Surrogate-model predictions for materials that may not exist (not calculations).

[ML-hybrid DFT (HSE06)] glassy Si35Te42Se23 (at.%) (remark: a learned potential made the glass): predicted gap without tail states = 2.1 eV
[ML-r2SCAN+rVV10 with HSE06 band edges] Nb(110)–MgO(110) (rock salt structure) interface: electron barrier = 2.4 eV